Machine-learning estimates, not calculations

formula; space group; system; functional; result
rock-salt MgO; -; +1 state of Nb_Mg with a neighbouring V_Mg; ML-r2SCAN; rate-limiting migration barrier 3.57 eV
zinc-blende GaSb; -; B_Ga-V_Ga pair in the -2 charge state; ML-estimated r2SCAN; migration barrier 2.03 eV
Sc2O3; -; Cl_O-V_O pair in the +3 charge state, bixbyite; ML-r2SCAN; diffusion barrier 1.64 eV
ZnS; -; Ta_Zn with a neighbouring V_Zn with charge -1, zinc-blende; ML-predicted r2SCAN; hopping barrier for long-range diffusion 1.72 eV
zinc-blende ZnTe; -; Sr interstitial, q = +2; surrogate r2SCAN; long-range migration barrier 1.27 eV
fcc Al; -; S on the Al site paired with a Al vacancy; surrogate r2SCAN; hopping barrier for long-range diffusion 1.34 eV
ZrO2; P21/c; +1 state of As substituting O and migrating via a O vacancy, monoclinic; ML-estimated r2SCAN; migration barrier 2.6 eV
AlAs; F-43m; Co atom at an interstitial site with charge 0, zinc-blende; ML-r2SCAN; migration barrier 0.42 eV